# Predictions of a model fitted to DFT for materials that may not exist (not calculations)

Formula & Functional & Remark & Electron barrier [eV] \\
\hline
a-Ti$_{0.7}$Ga$_{0.3}$O$_{1.85}$ deposited on 4H-SiC & ML-r²SCAN with hybrid band edges & a learned potential made the glass; this method failed a lab check & -0.16 \\
a-Tm$_{0.9}$Hf$_{0.1}$O$_{1.55}$ deposited on GaN & ML-r²SCAN with hybrid band edges & a learned potential made the glass; this method failed a lab check; 4f levels left out & 1.43 \\
a-B$_{0.7}$Dy$_{0.3}$O$_{1.5}$ deposited on GaN & ML-r²SCAN with hybrid band edges & a learned potential made the glass; this method failed a lab check; 4f levels left out & 3.42 \\
amorphous Tb2Hf2O7 on GaSb & ML-r²SCAN with hybrid band edges & a learned potential made the glass; this method failed a lab check; 4f levels left out & 2.29 \\
a-ZrO$_{1.45}$N$_{0.36}$ deposited on WSe$_{2}$ monolayer & ML-r²SCAN with hybrid band edges & a learned potential made the glass; this method failed a lab check & 0.91 \\
a-Ga$_{0.9}$Al$_{0.1}$O$_{1.09}$N$_{0.27}$ deposited on WSe$_{2}$ monolayer & ML-r²SCAN with hybrid band edges & a learned potential made the glass; this method failed a lab check & -0.51 \\
a-LaBO$_{3}$ deposited on 4H-SiC & ML-r²SCAN with hybrid band edges & a learned potential made the glass; this method failed a lab check & 1.38 \\
a-N$_{0.6}$Sr$_{0.4}$O$_{1.3}$ deposited on 4H-SiC & ML-r²SCAN with hybrid band edges & a learned potential made the glass; this method failed a lab check & 0.48 \\
a-Zr$_{0.8}$Be$_{0.2}$O$_{1.8}$ deposited on GaAs & ML-r²SCAN with hybrid band edges & a learned potential made the glass; this method failed a lab check & 1.66 \\
a-Hf$_{0.6}$P$_{0.4}$O$_{1.6}$N$_{0.4}$ deposited on WS$_{2}$ monolayer & ML-r²SCAN with hybrid band edges & a learned potential made the glass; this method failed a lab check & 1.86 \\
a-Si$_{0.6}$Sn$_{0.4}$O$_{2}$ deposited on GaN & ML-r²SCAN with hybrid band edges & a learned potential made the glass; this method failed a lab check & 0.70 \\
amorphous Ga2Si2O7 on monolayer WSe2 & ML-r²SCAN with hybrid band edges & a learned potential made the glass; this method failed a lab check & 0.38 \\
a-Al$_{0.6}$Sc$_{0.4}$O$_{0.91}$N$_{0.39}$ deposited on 4H-SiC & ML-r²SCAN with hybrid band edges & a learned potential made the glass; this method failed a lab check & 0.63 \\
a-Ba$_{2}$Nd$_{2}$O$_{5}$ deposited on GaN & ML-r²SCAN with hybrid band edges & a learned potential made the glass; this method failed a lab check; 4f levels left out & 1.12 \\
a-Nb$_{0.6}$Zr$_{0.4}$O$_{2.3}$ deposited on GaN & ML-r²SCAN with hybrid band edges & a learned potential made the glass; this method failed a lab check & 0.90 \\
a-Zr$_{0.6}$Sc$_{0.4}$O$_{1.8}$ deposited on MoS$_{2}$ monolayer & ML-r²SCAN with hybrid band edges & a learned potential made the glass; this method failed a lab check & 2.23 \\
a-Mg$_{0.9}$Sm$_{0.1}$O$_{1.05}$ deposited on Ga$_{2}$AsP & ML-r²SCAN with hybrid band edges & a learned potential made the glass; this method failed a lab check; 4f levels left out & 1.18 \\
amorphous Ge0.6Hf0.4O2 on GaN & ML-r²SCAN with hybrid band edges & a learned potential made the glass; this method failed a lab check & 1.47 \\
amorphous Zr0.6Be0.4O1.6 on GaN & ML-r²SCAN with hybrid band edges & a learned potential made the glass; this method failed a lab check & 1.66 \\
amorphous Sc0.6La0.4O1.5 on GaN & ML-r²SCAN with hybrid band edges & a learned potential made the glass; this method failed a lab check & 1.74 \\
a-Zr$_{0.8}$Si$_{0.2}$O$_{2}$ deposited on WSe$_{2}$ monolayer & ML-r²SCAN with hybrid band edges & a learned potential made the glass; this method failed a lab check & 1.12 \\
a-Ti$_{2}$N$_{2}$O$_{7}$ deposited on GaN & ML-r²SCAN with hybrid band edges & a learned potential made the glass; this method failed a lab check & 0.91 \\
a-In$_{0.6}$Si$_{0.4}$O$_{1.7}$ deposited on Ge & ML-r²SCAN with hybrid band edges & a learned potential made the glass; this method failed a lab check & 0.55 \\
a-Al$_{0.9}$Nd$_{0.1}$O$_{1.09}$N$_{0.27}$ deposited on GaN & ML-r²SCAN with hybrid band edges & a learned potential made the glass; this method failed a lab check; 4f levels left out & 2.08 \\
a-P$_{0.9}$Al$_{0.1}$O$_{2.4}$ deposited on GaN & ML-r²SCAN with hybrid band edges & a learned potential made the glass; this method failed a lab check & 4.86 \\
a-Ta$_{2}$Zr$_{2}$O$_{9}$ deposited on GaSb & ML-r²SCAN with hybrid band edges & a learned potential made the glass; this method failed a lab check & 1.52 \\
a-Ca$_{2}$Sc$_{2}$O$_{5}$ deposited on WS$_{2}$ monolayer & ML-r²SCAN with hybrid band edges & a learned potential made the glass; this method failed a lab check & 3.08 \\
a-Ho$_{2}$O$_{3}$ deposited on GaN & ML-r²SCAN with hybrid band edges & a learned potential made the glass; this method failed a lab check; 4f levels left out & 1.23 \\
a-Si$_{3}$N$_{4}$ deposited on 4H-SiC & ML-r²SCAN with hybrid band edges & a learned potential made the glass; this method failed a lab check & 1.37 \\
amorphous P0.5La0.5O1.22N0.52 on GaN & ML-r²SCAN with hybrid band edges & a learned potential made the glass; this method failed a lab check & 2.54 \\
a-Hf$_{0.7}$B$_{0.3}$O$_{1.59}$N$_{0.18}$ deposited on MoS$_{2}$ monolayer & ML-r²SCAN with hybrid band edges & a learned potential made the glass; this method failed a lab check & 2.25 \\
amorphous Zr0.9Y0.1O1.19N0.51 on GaN & ML-r²SCAN with hybrid band edges & a learned potential made the glass; this method failed a lab check & 0.69 \\